Estimates for ideal, clean interfaces

With estimated r²SCAN+rVV10, we obtain for cubic BaS (100) covered by hexagonal CdSe (11-20) a work of separation W_sep of 0.4 J m⁻². With estimated r²SCAN+rVV10, we obtain for Fm-3m CrN(100) on Pnma SrSnO3(010) a work of separation W_sep of 2.87 J m⁻². Calculations on orthorhombic P (010) covered by cubic NiAl (110) with estimated r²SCAN+rVV10 (remark: this method failed a lab check: work of separation) yield a work of separation W_sep of 1.03 J m⁻². Calculations on cubic HoN (100) covered by cubic Ir2P (111) with estimated r²SCAN+rVV10 (remark: this method failed a lab check: work of separation) yield a work of separation W_sep of 2.42 J m⁻².